Task: estimate the ML-DFT-r2SCAN result for tetragonal ordered Ta0.5Nb0.5Se2 (space group I4/mmm) (remark: without LO-TO splitting).
Answer: highest Γ-point phonon frequency 279 cm-1

Task: estimate the ML-DFT-r2SCAN result for CdTiIrO6 (space group P312) (remark: without LO-TO splitting).
Answer: highest Γ-point phonon frequency 722 cm-1

Q: What does ML-r2SCAN+rVV10 give for orthorhombic ordered Mg0.5Hg0.5As2 (space group F222) (remark: without LO-TO splitting)?
A: The highest Γ-point phonon frequency is 294 cm-1.

Task: estimate the ML-r2SCAN+U result for SrZnMn(VO4)2 (space group P-1) (remark: without LO-TO splitting).
Answer: highest Γ-point phonon frequency 902 cm-1

Task: estimate the ML-DFT-r2SCAN result for monoclinic MnZrTe3 (space group P2_1/m) (remark: without LO-TO splitting).
Answer: highest Γ-point phonon frequency 211 cm-1

Task: estimate the ML-r2SCAN+rVV10 result for orthorhombic Fe2Ge3O4F8 (space group Cmc2_1) (remark: without LO-TO splitting).
Answer: highest Γ-point phonon frequency 836 cm-1

Task: estimate the ML-DFT-r2SCAN result for monoclinic Nd3O3(PO4) (space group C2/m) (remark: without LO-TO splitting).
Answer: highest Γ-point phonon frequency 1065 cm-1

Task: estimate the ML-DFT-r2SCAN result for trigonal GaTaW8Se3S15 (space group P-3m1) (remark: without LO-TO splitting).
Answer: highest Γ-point phonon frequency 437 cm-1

Task: estimate the ML-DFT-r2SCAN result for orthorhombic HgMn2O3 (space group Imm2) (remark: without LO-TO splitting).
Answer: highest Γ-point phonon frequency 544 cm-1

Task: estimate the ML-DFT-r2SCAN result for olivine LiInGeO4 (remark: without LO-TO splitting).
Answer: highest Γ-point phonon frequency 844 cm-1

Task: estimate the ML-r2SCAN+U result for monoclinic Ba4Mn3HfO12 (space group P2_1) (remark: without LO-TO splitting).
Answer: highest Γ-point phonon frequency 765 cm-1

Q: What does ML-DFT-r2SCAN give for Cu2Al2TeSe3 (space group C2) (remark: without LO-TO splitting)?
A: The highest Γ-point phonon frequency is 360 cm-1.